- (021) C49 zirconium disilicide surface: ML-r2SCAN ΔE_N* (r2SCAN) -1.3 eV